Calculated results with some random noise added

Task: estimate the approximate HSE06 result for the tin-tungsten pair (Sn_Hf–W_Hf) in m-hafnia.
Answer: pair binding energy (isolated defects minus complex) for Sn_Hf^× + W_Hf^• → (Sn_Hf–W_Hf)^• -0.09 eV